ML estimates for possibly hypothetical materials

Calculations on tetragonal Zr2RuZn (P4/mmm) with ML-DFT (r2SCAN) yield a resistivity times mean free path along worst axis of 26.0 ×10⁻¹⁶ Ω m².
With ML-DFT (r2SCAN), we obtain for monoclinic ScCo3Ge2 (C2/m) a resistivity times mean free path along worst axis of 47.7 ×10⁻¹⁶ Ω m².
Calculations on orthorhombic La3Ir2Pd2Ge4 (Immm) with ML-DFT (r2SCAN) yield a resistivity times mean free path along worst axis of 31.2 ×10⁻¹⁶ Ω m².
Calculations on monoclinic NaTlPb2Se4 (P2/m) with ML-r2SCAN+rVV10 yield a resistivity times mean free path along worst axis of 61 ×10⁻¹⁶ Ω m².
Calculations on monoclinic MnRuAs (P21/c) with ML-DFT (r2SCAN) yield a resistivity times mean free path along worst axis of 58 ×10⁻¹⁶ Ω m².
With ML-DFT (r2SCAN), we obtain for tetragonal Pt2CuZn (P4/mmm) a resistivity times mean free path along worst axis of 10.1 ×10⁻¹⁶ Ω m².
With ML-DFT (r2SCAN), we obtain for tetragonal MnAlSi (I4/mmm) a resistivity times mean free path along worst axis of 48.1 ×10⁻¹⁶ Ω m².
With ML-DFT (r2SCAN), we obtain for tetragonal Zn3Ga6Cu4 (P422) a resistivity times mean free path along worst axis of 14.9 ×10⁻¹⁶ Ω m².